ML-estimated lattice constant a [YbGeO3 (Pa-3)] = 6.130 ångströms
Re: ML-estimated band gap of Tm0.6Yb0.4VO4
It's 3.9 eV.
For comparison, tetragonal Ca2Ba2As2O (I4/mmm, No. 139) has an ML-estimated volume per atom of 27.2 Å³.
Quick answer: BiPbS2Cl has a room-temperature ML-estimated bandgap of 1.47 electron volts.